Machine-learning estimates, not calculations

Within estimated r2SCAN, migration of interstitial nickel in HfO2 (Pca21) (polar orthorhombic, charge +1) is found to have a rate-limiting migration barrier of 1.65 eV.